Summary
CuAl3Cs2Se6
ML-estimated energy gap: 3.21 electronvolts